## amorphous Si52Zn23Sb16Hf9 oxide
ML-r²SCAN+rVV10 results
remark: a learned potential made the glass
Young's modulus: 74 GPa

## a-Fe0.72B0.16Ta0.12
ML-r2SCAN meta-GGA results
remark: a learned potential made the glass; the modulus is about 15% above a fully relaxed glass's
Young's modulus: 166 GPa

## non-crystalline Ti0.63Hf0.26Si0.07Nb0.04Ox
ML-r²SCAN+rVV10 results
remark: a learned potential made the glass
Young's modulus: 123 GPa

## non-crystalline aluminum lutetium oxide (Lu/(Al+Lu) = 0.17)
ML-r²SCAN+rVV10 results
remark: a learned potential made the glass
Young's modulus: 144 GPa

## amorphous P78Zn22 oxide
ML-r²SCAN+rVV10 results
remark: a learned potential made the glass
Young's modulus: 51.6 GPa

## amorphous Sb13As7Ge8Se72
ML-r²SCAN+rVV10 results
remark: a learned potential made the glass
Young's modulus: 15.5 GPa

## non-crystalline SiNH (atomic ratio Si:N:H = 52:18:30, 1.885 g/cm3)
ML-r²SCAN+rVV10 results
remark: a learned potential made the glass
Young's modulus: 63 GPa

## amorphous Pb52Ti48 oxide
ML-r²SCAN+rVV10 results
remark: a learned potential made the glass
Young's modulus: 49.7 GPa